Values estimated by a neural network.

amorphous strontium boron aluminum silicon oxynitride (B/(Sr+B+Al+Si) = 0.28, Al/(Sr+B+Al+Si) = 0.23, Si/(Sr+B+Al+Si) = 0.18, N/(N+O) = 0.2); ML-r²SCAN with HSE06's shift (remark: a learned potential made the glass; this method failed a lab check); estimated Tauc gap: 5.11 eV
In0.5625Al0.4375P/CdS0.75Te0.25 on GaAs(001); ML-HSE06+SOC (remark: this method failed a lab check); hole barrier from the first layer into the second: -0.14 eV
PtGeS (space group Pca21), native sulfur interstitial, optimal growth conditions for forming the defect; ML-r²SCAN+rVV10 with HSE06 band edges (remark: further charges may be stable); formation energy with Fermi level in mid gap: 3.54 eV
Pd3MnIr4 (space group P4/mmm); ML-r2SCAN; formation energy: -0.02 eV/atom